Surrogate-model predictions

* CaF₂ (space group Fm3̄m), interstitial Sb (Sbᵢ) diffusion, fluorite-type, charge state +3: ML-predicted r²SCAN migration barrier 2.01 eV
* AlAs (space group F4̄3m), interstitial Mo (Moᵢ) diffusion, zinc-blende, charge state 0: estimated r²SCAN migration barrier 1.51 eV